According to ML-DFT-r2SCAN, the β-Ga2O3 (001)–NbIr interface has an interface energy of 0.40 J/m².
According to ML-DFT-r2SCAN, the GaN (000-1)–Pt3Ga interface has an interface energy of 0.84 J/m².
At the ML-DFT-r2SCAN level, the ZnTe (001)–YSb interface shows an interface energy of -0.08 J/m².
According to ML-DFT-r2SCAN, TaIr3 on 6H-SiC(000-1) has an interface energy of 1.51 J/m².
At the ML-DFT-r2SCAN level, the ZnS (001)–LaPt5 interface shows an interface energy of 0.41 J/m².
At the ML-DFT-r2SCAN level, the AlAs (001)–ScCu2Ga interface shows an interface energy of 0.19 J/m².
According to ML-DFT-r2SCAN, the BP (001)–ScSi interface has an interface energy of 0.68 J/m².
According to ML-DFT-r2SCAN, the 3C-SiC (001)–Ta2AlC interface has an interface energy of 1.53 J/m².
At the ML-DFT-r2SCAN level, the 4H-SiC (000-1)–RhSi interface shows an interface energy of 1.76 J/m².
At the ML-DFT-r2SCAN level, CoSi2 on CdZnTe2(001) shows an interface energy of 1.55 J/m².
According to ML-DFT-r2SCAN, the diamond (111)–V2C interface has an interface energy of 3.77 J/m².
At the ML-DFT-r2SCAN level, the β-Ga2O3 (-201)–Ag3Sb interface shows an interface energy of 1.14 J/m².
According to ML-DFT-r2SCAN, the Si (001)–Pt2Ga3 interface, with segregated Sc has an interface energy of 0.24 J/m².
At the ML-DFT-r2SCAN level, the H-terminated diamond (110)–RuO2 interface shows an interface energy of 0.45 J/m².
According to ML-DFT-r2SCAN, the GaN (10-10)–NiAs interface has an interface energy of 1.63 J/m².
At the ML-DFT-r2SCAN level, the AlP (001)–Ti5Ge3 interface shows an interface energy of 0.59 J/m².